A fitted model's guesses for materials that may not exist

Sr5Mg2Cr2Au4 [I4/m] | ML-r²SCAN | plasma energy in r2SCAN 2.33 eV
Sc2Hf3 [No. 63] | ML-r²SCAN | plasma frequency 2.62 eV
YMg3Rh [No. 11] | ML-r²SCAN | plasma frequency 3.74 eV
Pt2Ge [I4/mmm] | ML-r²SCAN | plasma frequency 7.31 eV
Co3InGa2 [No. 191] | ML-r²SCAN | plasma frequency 2.66 eV
La3YAl4 [No. 123] | ML-r²SCAN | plasma frequency 3.06 eV
HfTa2N2 [No. 15] | ML-r²SCAN | plasma frequency 4.18 eV
HfDy2O4 [No. 70] | ML-r²SCAN+U | plasma frequency 1.35 eV
SrAg3Ge [No. 107] | ML-r²SCAN | plasma frequency 4.38 eV
ScRuAu4Zn2 [No. 166] | ML-r²SCAN | plasma frequency 4.37 eV
Ru3In2Ge [Cmmm] | ML-r²SCAN | plasma frequency 5.62 eV
Li3Mn3Ir3S3O25 [No. 129] | ML-r²SCAN | plasma frequency 0.88 eV
Ba2Ca4La2Zn3Cu3 [No. 186] | ML-r²SCAN | plasma frequency 1.84 eV
Ba3Cu2Fe7 [No. 139] | ML-r²SCAN | plasma frequency 2.44 eV
La2GaBi4 [No. 107] | ML-r²SCAN+rVV10 | plasma frequency 4.59 eV
Ir3Cu [No. 139] | ML-r²SCAN | plasma frequency 4.94 eV
YNiGa [P-6m2] | ML-r²SCAN | plasma frequency 5.02 eV
Ni5Al4Pb2 [No. 164] | ML-r²SCAN | plasma frequency 4.48 eV
Y13Ag2Sn14 [No. 229] | ML-r²SCAN | plasma frequency 2.13 eV
Ni12GeIr5 [No. 71] | ML-r²SCAN | plasma frequency 3.66 eV
Ca2Ir3CuSn4 [No. 115] | ML-r²SCAN | plasma frequency 4.03 eV
LaMgRh4Hf2 [No. 187] | ML-r²SCAN | plasma frequency 3.62 eV
Cu2SnTaTe5 [P2] | ML-r²SCAN+rVV10 | plasma frequency 1.76 eV
LaGaGe3 [No. 65] | ML-r²SCAN | plasma frequency 4.10 eV